SrCaZn₁₆GaPd₁₅ (space group P3̄m1)
functional: ML-r2SCAN meta-GGA
density of states at the Fermi energy: 0.336 per eV per atom